Estimated by a model fitted to DFT

| Compound | Symmetry | System | Functional | Remark | Result |
|---|---|---|---|---|---|
| zinc-blende SiGe | F-43m | Sc on Ge's site next to a vacancy of Si, an ordered alloy | ML-estimated HSE06 | shallow levels aren't counted | transition level below conduction band (0/-1) 0.72 eV |
| alpha-Al2O3 | R-3c | Al on O's site next to Ge on Al's site | ML-predicted HSE06 | shallow levels aren't counted | transition level below conduction band (-1/-2) 2 eV |